Surrogate-model predictions

α-aluminium oxide, In_Al–Zn_Al center by ML-predicted HSE06 hybrid DFT -> E_bind ((In_Al-Zn_Al)⁺ from In_Al⁰ + Zn_Al⁺, energy cost of separating the pair) 0.11 eV
zinc-blende carborundum, Cl_C–Sb_C center by ML-HSE06 hybrid DFT -> E_bind ((Cl_C-Sb_C)⁴⁺ from Cl_C³⁺ + Sb_C⁺, energy cost of separating the pair) -1.32 eV
InP (indium monophosphide), Ca_In–Cd_In center by estimated HSE06 hybrid DFT -> E_bind (neutral pair from neutral constituents, energy cost of separating the pair) 0.1 eV
GaAs (gallium monoarsenide), Ag_Ga–Be_Ga center by ML-predicted HSE06 hybrid DFT -> E_bind (Fermi level in the middle of the gap, energy cost of separating the pair) -0.27 eV
cubic BAs (F-43m), Fe on B's site next to interstitial C by estimated HSE06 hybrid DFT -> E_bind (Fermi level in the middle of the gap, energy cost of separating the pair) 0.62 eV
InGaZnO₄ (indium gallium zinc oxide) (P2/m), Sr_In–Ti_In center, ordered mixed crystal by surrogate HSE06 hybrid DFT -> E_bind ((Sr_In-Ti_In)⁺ from Sr_In⁰ + Ti_In⁺, energy cost of separating the pair) 0.29 eV
hexagonal lanthanum(III) oxide, Y_La–Cuᵢ center by ML-HSE06 hybrid DFT -> E_bind ((Y_La-Cuᵢ)²⁺ from Y_La⁰ + Cuᵢ²⁺, energy cost of separating the pair) 0.28 eV
AlN (aluminium nitride), Fe_Al–Re_Al center by estimated HSE06 hybrid DFT -> E_bind (neutral pair from neutral constituents, energy cost of separating the pair) 0.82 eV
diamond-cubic Ge (Fd-3m), As on Ge's site next to interstitial Li by surrogate HSE06 hybrid DFT -> E_bind ((As_Ge-Liᵢ)²⁺ from As_Ge⁺ + Liᵢ⁺, energy cost of separating the pair) -0.33 eV
rutile tin(IV) oxide (P4₂/mnm), Nb_Sn–Sc_Sn center by ML-estimated HSE06 hybrid DFT -> E_bind ((Nb_Sn-Sc_Sn)⁺ from Nb_Sn⁺ + Sc_Sn⁰, energy cost of separating the pair) 0.41 eV
zircon-type ZrSiO₄, B_Zr–Be_Zr center by ML-estimated HSE06 hybrid DFT -> E_bind ((B_Zr-Be_Zr)²⁻ from B_Zr⁻ + Be_Zr⁻, energy cost of separating the pair) 0.47 eV
zinc-blende Si₀.₅Ge₀.₅, Al_Ge–Feᵢ center, ordered mixed crystal by ML-predicted HSE06 hybrid DFT -> E_bind ((Al_Ge-Feᵢ)⁺ from Al_Ge⁻ + Feᵢ⁺ + h⁺, energy cost of separating the pair) 0.64 eV
monoclinic gallia, Al_Ga–Ni_Ga center by ML-HSE06 hybrid DFT -> E_bind ((Al_Ga-Ni_Ga)⁰ from Al_Ga⁰ + Ni_Ga⁰, energy cost of separating the pair) -0.02 eV
rhombohedral lanthanum aluminum oxide, Ta_La–W_La center by ML-HSE06 hybrid DFT -> E_bind (Fermi level at the valence band maximum, energy cost of separating the pair) -0.2 eV
α-tin(II) oxide (P4/nmm), Ga_O–Hf_Sn center by ML-predicted HSE06 hybrid DFT -> E_bind ((Ga_O-Hf_Sn)⁺ from Ga_O⁺ + Hf_Sn⁰, energy cost of separating the pair) 0.25 eV
Si (elemental silicon), Clᵢ–Crᵢ center by estimated HSE06 hybrid DFT -> E_bind ((Clᵢ-Crᵢ)²⁺ from Clᵢ⁺ + Crᵢ⁺, energy cost of separating the pair) 0.14 eV
C-type scandium(III) oxide, Li_Sc–Hᵢ center by estimated HSE06 hybrid DFT -> E_bind ((Li_Sc-Hᵢ)⁰ from Li_Sc⁻ + Hᵢ⁺, energy cost of separating the pair) 0.97 eV
alpha-quartz silicon(IV) oxide, F_O–Na_Si center by ML-HSE06 hybrid DFT -> E_bind ((F_O-Na_Si)⁰ from F_O⁺ + Na_Si⁻, energy cost of separating the pair) 3.58 eV
AlAs (aluminium arsenide), Be_Al–Ti_Al center by ML-HSE06 hybrid DFT -> E_bind (neutral pair from neutral constituents, energy cost of separating the pair) 1.4 eV
ordered Hf₀.₅Zr₀.₅O₂ (Pc), Y_Zr–Zn_Zr center, ordered mixed crystal by surrogate HSE06 hybrid DFT -> E_bind ((Y_Zr-Zn_Zr)⁺ from Y_Zr⁰ + Zn_Zr⁺, energy cost of separating the pair) 0.86 eV
diamond (carbon), Ge_C–Niᵢ center by surrogate HSE06 hybrid DFT -> E_bind ((Ge_C-Niᵢ)⁰ from Ge_C⁰ + Niᵢ⁰, energy cost of separating the pair) 0.24 eV
CaF2 (Fm-3m), Ge on Ca's site next to Ta on Ca's site by estimated HSE06 hybrid DFT -> E_bind (Fermi level at the conduction band minimum, energy cost of separating the pair) 0.57 eV
monoclinic zirconium oxide, Ba_Zr–Cl_O center by ML-estimated HSE06 hybrid DFT -> E_bind ((Ba_Zr-Cl_O)³⁺ from Ba_Zr⁰ + Cl_O³⁺, energy cost of separating the pair) 1.27 eV
rutile TiO2 (P42/mnm), Sr on Ti's site next to Ta on Ti's site by ML-HSE06 hybrid DFT -> E_bind (neutral pair from neutral constituents, energy cost of separating the pair) 2.46 eV
CuAu-type In₀.₅Ga₀.₅As, K_Ga–Fᵢ center, ordered mixed crystal by ML-predicted HSE06 hybrid DFT -> E_bind (Fermi level in the middle of the gap, energy cost of separating the pair) 0.86 eV
GaN (gallium mononitride), F_N–Ti_Ga center by surrogate HSE06 hybrid DFT -> E_bind (neutral pair from neutral constituents, energy cost of separating the pair) 0.62 eV
sinoite (disilicon dinitride oxide), C_O–Cu_Si center by ML-predicted HSE06 hybrid DFT -> E_bind ((C_O-Cu_Si)²⁻ from C_O⁰ + Cu_Si²⁻, energy cost of separating the pair) 1.07 eV
wurtzite ZnO (P63mc), interstitial Li next to interstitial Ni by estimated HSE06 hybrid DFT -> E_bind ((Liᵢ-Niᵢ)³⁺ from Liᵢ⁺ + Niᵢ²⁺, energy cost of separating the pair) -0.92 eV
cubic yttrium(III) oxide, C_Y–F_O center by ML-HSE06 hybrid DFT -> E_bind ((C_Y-F_O)³⁻ from C_Y³⁻ + F_O⁰, energy cost of separating the pair) 2.01 eV
Cu2O (Pn-3m), B dopant on a Cu site complexed with an O antisite on the Cu site by ML-HSE06 hybrid DFT -> E_bind ((B_Cu-O_Cu)⁰ from B_Cu⁺ + O_Cu⁻, energy cost of separating the pair) 1.46 eV
β-trisilicon tetranitride, V_Si–Liᵢ center by surrogate HSE06 hybrid DFT -> E_bind ((V_Si-Liᵢ)⁰ from V_Si⁻ + Liᵢ⁺, energy cost of separating the pair) 2.26 eV
molybdenite (molybdenum(IV) sulfide) (P6₃/mmc), Cu_Mo–Ti_Mo center by ML-predicted HSE06 hybrid DFT -> E_bind ((Cu_Mo-Ti_Mo)²⁻ from Cu_Mo⁻ + Ti_Mo⁻, energy cost of separating the pair) 0.22 eV